Estimates, from a fitted model

# ML-estimated energy gap [electron-volts]; ML-estimated Vickers hardness [GPa]; ML-estimated melting temperature T_m [K]; ML-estimated formation enthalpy [eV/atom]
Cl1 Eu3 Ga1 O4: 1.9, 5.5, 1800, -2.98
Pm-3m Sc0.92In0.08F3: 8.9, 2.81, 1700, -4.14
Al4 S1 Sb4 Zn1 (R3m): 1.4, 3.68, 1300, -0.40
Sc0.5Bi0.5V3O9: 2.3, 4.99, 1200, -2.41
Eu1 S4 Si1 Zn1 (Fddd): 2.7, 2.81, 1400, -1.43
In2Se2.7S0.3: 1.7, 1.78, 1200, -0.63
Se0.99S0.01: 1.9, 0.51, 460, 0.04
La0.8Y0.2ScO3: 5.8, 8.9, 2400, -3.91
B12 Cu1 H10 O24: 3.8, 6.5, 770, -2.05
As10 Be3 K3 Re3: 0.72, 4.88, 1200, -0.29
Ba0.03Eu0.97Cu2GeS4: 2.3, 3.08, 1300, -0.99
Cd1 Ga1 Sb1 Te1: 1.0, 2.28, 1000, -0.33
Sb1.985Ni0.015Se3: 1.1, 0.85, 870, -0.25
Cd0.83Ga0.1Sb0.17Te0.9: 1.1, 1.29, 1000, -0.42
Cs1 Cu1 I3: 1.5, 0.77, 710, -0.89
In8 K1 Rb1 Se13: 1.9, 1.69, 1100, -0.79